These calculated values have been blurred a little, so none is exact

When Ge in place of one Si atom paired with substitutional N on the O sublattice in α-quartz SiO2 (P3221) is calculated with approximate HSE06, the transition level above valence band (+2/+1) is 0.36 eV.
We ran approximate HSE06 on migration of interstitial Br in ZnTe (F-43m) (zinc-blende, charge +1) (remark: The final single points moved r2SCAN's barrier by -0.15 eV, so it depends on the k-points, or on which electronic state a run finds) and found that its diffusion barrier (in all three dimensions) is 0.59 eV.